Read every value below as a machine-learned estimate of what the stated method would give, not as a calculation or measurement. Some random noise has been added.

The value we adopt for the estimated r2SCAN+rVV10 relaxed work of separation of W(110) in contact with Al$_2$SiO$_5$(001) across an interface containing a sheet density of 8.2e14 O atoms per cm² (remark: this method failed a lab check: a work of adhesion's change between two substrates) is 1.2 J m-2.
Note on Si-ended CoSi(111) covered first with 12.8 atoms of C per square nanometre and then with Na(110) (remark: this method has passed no lab check, and failed one on pairs that react): interfacial work of separation with estimated r2SCAN+rVV10 is about 1.81 J m-2.
For the Pt(001)/BiOCl(001) interface with a sheet density of 6.6e14 F atoms per cm² (remark: this method failed a lab check: a work of adhesion's change between two substrates), estimated r2SCAN+rVV10 gives the relaxed work of adhesion as about 0.8 J m-2.
The estimated DFT (r2SCAN) value of the work of separation (relaxed, with the impurity staying on whichever surface gives the lower energy) for the Sb(0001)/B-ended HfB$_2$(0001) interface with H at a coverage of 1 ML (remark: not checked against measurements) is 0.05 J m-2.
[estimated r2SCAN+rVV10] The relaxed interfacial work of separation for a film of Li(110) on Mo$_2$C(111) with 5.1e14 H atoms per square centimetre at the interface (remark: this method has passed no lab check, and failed one on pairs that react) is 2.5 J m-2.
Result for the CuAu(101)/4H-type SiC(10$\bar{1}$0) interface with 3/4 ML of H (remark: not checked against measurements), estimated DFT (r2SCAN) level, relaxed interfacial work of separation: about 0.1 J m-2.
Entry for the interface between Ni(001) and Pd-ended PdCoO$_2$(0001) containing H at a dose of 2.1e14 cm^-2 (remark: not checked against measurements): estimated DFT (r2SCAN) separation energy per unit area (after relaxation, impurity kept on the side that minimizes the energy) = 3.9 J m-2.
For Pt(111) on ReO$_3$(110) with 8.2 atoms of Cl per square nanometre where the two meet (remark: not checked against measurements), the work of separation (relaxed, with the impurity staying on whichever surface gives the lower energy) at the estimated DFT (r2SCAN) level of theory is 0.1 J m-2.
Checked the estimated r2SCAN+rVV10 relaxed work of adhesion for an interface holding a sheet density of 9.8e14 H atoms per cm² between Pt(111) and corundum-type In$_2$O$_3$(11$\bar{2}$0) (remark: this method failed a lab check: a work of adhesion's change between two substrates) and got 1.1 J m-2.
We report the estimated DFT (r2SCAN) relaxed separation work (lower of the values for leaving the impurity on the film or on the substrate) for the Pt(111)/Al$_2$SiO$_5$(001) stack with C at 0.88 monolayer coverage between the layers (remark: not checked against measurements) as about 0.90 J m-2.
As for a layer of Sr(111) on a substrate of W$_2$B(101) with Cl at a coverage of 1.75 ML sandwiched between them (remark: this method has passed no lab check, and failed one on pairs that react), the relaxed work of separation (cost per unit area of detaching the film, with the impurity on the more favourable face) with estimated r2SCAN+rVV10 comes out at 1.2 J m-2.
